Machine-learning estimates, not calculations

A Cd_Hf substitution paired with a Ti atom occupying a Hf site in monoclinic HfO2 was studied in surrogate HSE06, where its binding energy (positive if they attract) (Fermi level at the conduction band's bottom) equals -0.66 eV. Within surrogate HSE06, one Be atom in place of a host Si atom as a nearest neighbour of a single N atom replacing Si in 4H-SiC (remark: shallow levels aren't counted) is found to have a (-1/-2) level measured from the valence band maximum of 2.95 eV.